Values estimated by a neural network:

compound; symmetry; functional; hydrostatic bulk modulus [GPa]
TaTi6NbRu8; P-3; ML-DFT (r2SCAN); 238
In2Ir2O7; P21; ML-DFT (r2SCAN); 209
Zr2Sc5In2Cu2Te14; I4_1md; ML-r2SCAN+rVV10; 44
TaP; Fm-3m; ML-DFT (r2SCAN); 201